A fitted model's guesses for real and hypothetical materials (not simulated directly)

compound; symmetry; case; method; remark; result
Sr2Zr3O8; C2/m; H in an interstitial position (H_i), in the growth that favours it most; ML-r2SCAN with HSE06 band edges; further charges may be stable; formation energy for EF in the middle of the band gap 0.39 eV
SrRhZn3; P4/nmm; -; ML-DFT (r2SCAN); -; estimated electronic band gap 0.00 eV
C7H6Cu2I2N2; P21/c; -; ML-r2SCAN+rVV10; -; incompressibility 17.0 GPa
CoZn13–AlGaAs2(001) interface; -; -; ML-DFT (r2SCAN); -; interface energy E_int 0.75 J/m²
Cs2CuCl4; Cmce; -; ML-r2SCAN+rVV10; without LO-TO splitting; top zone-centre optical mode 290 cm^-1
ErO2At; Cmcm; -; ML-hybrid DFT (HSE06); -; high-frequency dielectric constant 5.10
Lu2Be7Zn21Se28S3(0001) surface; P3; -; ML-DFT (r2SCAN); -; VBM depth below vacuum 5.94 eV
C13H20Br2O5; P1; -; ML-hybrid DFT (HSE06); -; high-frequency dielectric constant 2.48
AgPbSiSbSe4; Pmmm; -; ML-DFT (r2SCAN); -; estimated electronic band gap 0.11 eV
Sn(100) on a N-terminated ε-Fe2N-type Ta2N(0001) substrate; -; -; ML-r2SCAN+rVV10; this method failed a lab check; reversible work per unit area to separate the interface into two free surfaces 0.94 J/m²
Sr2Zn4Al3Sn; Cmcm; -; ML-DFT (r2SCAN); -; incompressibility 57 GPa
YSc2O4; Cmcm; -; ML-DFT (r2SCAN); -; electrical resistivity at 300 K 56 micro-ohm cm
LaHfTaO6; P212121; -; ML-hybrid DFT (HSE06); -; high-frequency dielectric constant 4.20
Pb3Ta2S4; R-3m; -; ML-r2SCAN+rVV10; -; Drude plasma energy ħΩ_p 4.61 eV
Na2Mn2OSe2(114) surface; I4/mmm; -; ML-DFT (r2SCAN); -; VBM depth below vacuum 3.92 eV
Mg3AlSb2P; C2221; -; ML-DD-r2SCANH with spin-orbit coupling; -; estimated electronic band gap 1.47 eV